Surrogate-model predictions (not simulated directly).

Calculations on the GaAs₀.₄₃₇₅Sb₀.₅₆₂₅/Zn₀.₃₇₅Mg₀.₆₂₅Se₀.₇₅Te₀.₂₅ interface grown on GaAs(001) with ML-HSE06 with spin–orbit coupling yield a predicted band gap of GaAs₀.₄₃₇₅Sb₀.₅₆₂₅ of 0.8 eV.

Calculations on ordered Hg₀.₁₂₅Mg₀.₈₇₅Se [F-43m, No. 216] with ML-DFT (r2SCAN) yield a dimensionless Fröhlich coupling strength for electrons of 0.8.

With ML-r²SCAN+rVV10 shifted to the HSE06 gap, we obtain for C2 Cl10 In1 Sb5 [P2₁/c, No. 14] an α_direct at λ = 589 nm of 0 per μm.

With ML-r²SCAN+rVV10, we obtain for SrGeTe3 [P21/c] (at 300 K) a percentage contribution of tunneling to thermal conductivity of 23.

Calculations on In2 Se4 Sr1 [Pnma, No. 62] with ML-r²SCAN+rVV10 yield a valence-band separation Ev1 − Ev2 of 0.00 eV.

Calculations on BaNiPtGa2 [P4/nmm] with ML-DFT (r2SCAN) yield a reflectance at 450 nm of 50 %.

With ML-DFT (r2SCAN), we obtain for C1 N2 Nd1 O2 Y1 [P3m1, No. 156] a max. thickness-mode k² of 0.0 %.

Calculations on Ba1 O1 Zn1 [P4/mmm, No. 123] with ML-DFT (r2SCAN) yield an unscreened Drude plasma frequency ħω_p of 2.3 eV.

Calculations on Fe3 Pd1 Te2 [P6₃/mmc, No. 194] with ML-r²SCAN+rVV10 yield a single-crystal elastic constant C12 of 50 GPa.

Calculations on Al5 Cu7 Ti1 [Imm2, No. 44] with ML-DFT (r2SCAN) yield a single-crystal elastic constant C66 of 76 GPa.

Calculations on CdBe(AsO4)F [Cc] with ML-r²SCAN with spin–orbit coupling yield a spin splitting of the conduction band of 0 meV.

Calculations on Ga3AlS6 [Cmc21] with ML-r²SCAN+rVV10 yield a single-crystal elastic constant C33 of 122 GPa.

With ML-DFT (r2SCAN), we obtain for Sr2AgIrO6 [Fm-3m] an absorptance averaged over the solar spectrum in the opaque limit of 63 %.

With ML-r²SCAN+U, we obtain for LiCdFeF6 [P-31c] an energy span of the magnon dispersion of 1.1 meV.

Calculations on Ho1 Li8 O12 Pr1 Ti2 [C2, No. 5] with ML-r²SCAN+U yield a m*_DOS (electrons) of 7 m_e.

Calculations on Sr8Au3Sb2 [Cmmm] with ML-DFT (r2SCAN) yield a visible light transmittance of a 10 nm film of 53 %.